Q: What does ML-r2SCAN+U give for Cu2RaO4 (space group Cmmm)?
A: The ΔHf is -1.4 eV/atom.

Q: What does ML-DFT (r2SCAN) give for the (110) surface of Ta3Sb (space group Pm-3n)?
A: The workfunction is 4.3 eV.

Q: What does an ML model of the study of a defect (r2SCAN, against HSE06's band edges, with one trapped carrier's self-interaction removed) give for an Al dopant on a Si site in Si3N4 (space group P31c) (remark: further charges may be stable)?
A: The E_form (mid-gap Fermi level, growth conditions favoring the defect) is -0.1 eV.

Task: estimate the ML-r2SCAN+U result for the (103) surface of BeFeBiO4 (space group Imma) (from the bulk band edges).
Answer: valence band maximum below the vacuum level 5.2 eV

Task: estimate the ML-r2SCAN on a learned potential's paths result for vacancy-mediated Sn self-diffusion in foordite Nb2SnO6 (ion charge: 2, path: the easiest).
Answer: migration barrier 1.3 eV

Q: What does ML-HSE06 + spin-orbit coupling give for GaSb/In0.9375Al0.0625P on InP(001) (remark: this method failed a lab check)?
A: The ΔEc (In0.9375Al0.0625P relative to GaSb) is -0.5 eV.

Q: What does ML-r2SCAN and HSE06 give for Rb3MnBi4O10 (space group P2/c)?
A: The low-frequency dielectric constant is 18.

Task: estimate the ML-DFT (r2SCAN) result for InMg2CuS4 (space group I-42m).
Answer: hole effective mass 2.5 mₑ

Q: What does ML-r2SCAN+rVV10 with HSE06 band edges give for Ca3GeO(001) covered by KNO3(11-20)?
A: The ΔEv (KNO3 relative to Ca3GeO) is -5.0 eV.

Task: estimate the ML-HSE06, on the structure from r2SCAN result for PaSr2F11 (space group Ibam).
Answer: high-frequency dielectric constant (HSE06) 2.3

Task: estimate the ML-DFT (r2SCAN) result for GaBiF6 (space group R-3).
Answer: electronic contribution to the dielectric constant 2.5

Q: What does ML-DFT (r2SCAN) give for the (111) surface of LaRh3Ge2 (space group C2/m)?
A: The surface energy per unit area is 1.6 J/m2.

Task: estimate the ML-r2SCAN+rVV10 with HSE06 band edges result for Pa-3 PtAs2(100) on F-43m YNiSb(110).
Answer: ΔEv (PtAs2 relative to YNiSb) -0.2 eV

Q: What does ML-r2SCANh give for Ti2GaC (space group P63/mmc)?
A: The predicted energy gap is 0.0 eV.

Task: estimate the ML model of a dielectric-dependent hybrid + spin-orbit coupling result for Ag0.5K0.5TaO3/Bi0.5Y0.5ScO3, (001) orientation, at the in-plane lattice constant of SrZrO3 (remark: this method failed a lab check).
Answer: ΔEv (K0.5Ag0.5TaO3 relative to Y0.5Bi0.5ScO3) -0.4 eV

Q: What does ML-r2SCAN+rVV10 with HSE06 band edges give for a TaB2(10-11)/cubic GaN(110) stack (remark: this method failed a lab check)?
A: The Ec − EF at the interface is 0.8 eV.

Task: estimate the ML-DFT (r2SCAN) result for Ag17Sr5Cl3F24 (space group R3m).
Answer: effective mass of electrons 0.5 mₑ

Task: estimate the ML-r2SCAN+rVV10 result for Mg3LaSb3 (space group R-3).
Answer: bulk modulus B0 43 GPa

Q: What does ML-DD-RSH-CAM give for a native Al interstitial in In2Al6CaSr3O16 (space group P2_1/m) (remark: further charges may be stable)?
A: The (+1/0) CTL above the VBM is 6.6 eV.

Q: What does ML-r2SCAN+rVV10 give for amorphous Si–Zr–Ca–O–N (26.3 at.% Si, 6.8 at.% Zr, 2.9 at.% Ca, 53.8 at.% O and 10.2 at.% N) (remark: a learned potential made the glass)?
A: The tensile modulus is 91 GPa.

Task: estimate the ML-HSE06 on a learned potential's paths result for interstitial O (O_{i}) diffusion in NiMgO2 (space group Cmcm) (ion charge: -2, path: the easiest).
Answer: migration barrier 1.0 eV

Task: estimate the ML-DFT (r2SCAN) result for a neutral Sr vacancy in Sr2Cu2ZnO2S2 (space group I4/mmm) (Sr-rich).
Answer: defect formation energy 5.1 eV

Task: estimate the ML-r2SCAN+rVV10 with HSE06 band edges result for a TaN(10-11) [P-62m]/CaTe(100) stack (remark: this method failed a lab check).
Answer: Ec − EF at the interface 0.7 eV

Q: What does ML-r2SCAN with HSE06 band edges give for interstitial F in Hf7ZrO16 (space group P1) (in the growth that favours it most) (remark: further charges may be stable)?
A: The formation energy with the Fermi level at midgap is 0.7 eV.

Task: estimate the ML-DFT (r2SCAN) result for a crystalline AuRu/a-ZrO2 gate stack (remark: a learned potential made the glass; this method failed a lab check).
Answer: effective work function 4.8 eV

Task: estimate the ML model of a dielectric-dependent hybrid + spin-orbit coupling result for LaInO3/Na0.5K0.5TaO3, (001) orientation, at the in-plane lattice constant of NdScO3 (remark: this method failed a lab check).
Answer: ΔEc (K0.5Na0.5TaO3 relative to LaInO3) -1.4 eV

Q: What does ML-DFT (r2SCAN) give for RbGeIO6 (space group P312) (remark: without LO-TO splitting)?
A: The highest optical phonon frequency at Γ is 722 cm⁻¹.

Task: estimate the ML-DFT (r2SCAN) result for a largely disordered Al3Be/a-ZrO2 gate stack, interfacial oxygen 2 nm⁻² (remark: a learned potential made the glass; this method failed a lab check).
Answer: effective work function 3.6 eV

Q: What does ML-r2SCAN with HSE06's shift give for amorphous Y–Hf–Sr–O–N (18.2 at.% Y, 16.9 at.% Hf, 6.2 at.% Sr, 41.7 at.% O and 17 at.% N) (remark: a learned potential made the glass; this method failed a lab check)?
A: The predicted optical band gap Eg from the Tauc plot is 3.6 eV.

Task: estimate the ML-DFT (r2SCAN) result for a dilute Al solute in Ru (space group P6_3/mmc).
Answer: enthalpy of dissolution of the solute from its elemental form -0.6 eV

Q: What does ML-r2SCAN with HSE06 band edges give for a Se dopant on an As site in Ga26MoAs27 (space group F-43m) (remark: further charges may be stable)?
A: The (+1/0) CTL above the VBM is 0.8 eV.

Task: estimate the ML-DFT (r2SCAN) result for RhAg2 (space group I4/mcm).
Answer: predicted energy gap 0.0 eV